The numbers that follow are not calculations or measurements: all are machine-learned estimates of what the specified method would give. Some random noise has been added.

The ML-HSE06 value of the binding energy (neutral pair relative to its separate neutral parts, positive if bound) for the Ni_i defect directly beside Bi on the As sublattice in BAs is about 0.4 eV.
For reference, the ML-HSE06 neutral binding energy (referenced to the two isolated neutral defects, positive if pairing is favoured) for the nearest-neighbour pair of the Se-on-O substitution and a single Sn atom replacing Hf in HfSiO4 is 0.9 eV.
In the case of one Ti atom in an interstitial position in the first coordination shell of S at a site normally held by O in rhombohedral LaAlO3, the defect binding energy (pair and separate parts all uncharged, positive means bound) from ML-HSE06 is 0.74 eV.
Within the ML-HSE06 approximation, the association energy (energy released on pairing, with all species neutral) for the nearest-neighbour configuration of the Si_N substitutional defect and an extra Cu atom between lattice sites in bulk hexagonal BN takes the value 3.9 eV.
In ML-HSE06, the defect-defect binding energy associated with monolayer MoS2 in which a single S vacancy has captured an extra F atom on the monolayer (remark: all defects neutral) is about 4.0 eV.
The ML-HSE06 data give the defect-pair binding energy (all species neutral, positive for attraction) for substitutional Mn on the Sc site and a single S interstitial on neighbouring sites in bixbyite Sc2O3 as 1.9 eV.
System: the first-neighbour pair formed by Bi on a host lattice site and Ni at an interstitial site in C (Fd-3m); functional: ML-HSE06; neutral-pair binding energy (positive when the pair is more stable than its separate neutral parts): about 1.4 eV.
With exchange and correlation described by ML-HSE06, the pair binding energy (neutral charge states, negative if unbound) for Ta substituting for B immediately neighbouring one Sb atom in place of a host B atom in BN (F-43m) is about -0.1 eV.
The value we adopt for the ML-HSE06 complex binding energy (sum of the two neutral formation energies minus that of the neutral pair) of the Fe_i defect in the first coordination shell of one Al atom in an interstitial position in hafnon, HfSiO4 is -0.3 eV.
At the ML-HSE06 level, the binding energy for substitutional Si on the Se site with Cd at a site normally held by Zn as its nearest neighbour in ZnSe (remark: all defects neutral) is 0.40 eV.
Within ML-HSE06, the pair binding strength (energy by which the neutral pair lies below its separate neutral constituents) for Li at an interstitial site paired with the Ag_i defect at nearest-neighbour distance in tetragonal SrTiO3 comes to 0.9 eV.
For the nearest-neighbour pair of a single Mg atom replacing Ti and a single Br atom replacing O in anatase TiO2, the ML-HSE06 pair binding energy (neutral charge states, negative if unbound) is 4.1 eV.
As for monolayer MoTe2 with substitutional C on the Mo site sitting right next to La substituting for Te, the pair binding strength (energy by which the neutral pair lies below its separate neutral constituents) with ML-HSE06 comes out at 2.2 eV.
Within the ML-HSE06 approximation, the binding energy (energy released when two neutral defects form a neutral pair) for a defect pair in hafnon, HfSiO4 with Te occupying one O site next to the As-on-Si substitution takes the value 0.3 eV.
The binding energy (energy released when two neutral defects form a neutral pair) obtained with ML-HSE06 for the nearest-neighbour configuration of Si at a site normally held by O and one Co atom in an interstitial position in La2O3 is 3.0 eV.
According to ML-HSE06, the defect binding energy (pair and separate parts all uncharged, positive means bound) for Ga2O3 containing Fe at an interstitial site and Bi substituting for O as nearest neighbours equals 1.48 eV.
Checked the ML-HSE06 binding energy (cost of moving the two defects far apart, all species neutral) for the product of a single Zr interstitial falling into the O monovacancy in Y2O3 and got 1.4 eV.
We consider the nearest-neighbour configuration of B at a site normally held by Y and the Na_i defect in Y2O3 (Ia-3), for which the ML-HSE06 pair binding energy (energy of the isolated neutral defects minus that of the neutral pair) is about 3.1 eV.
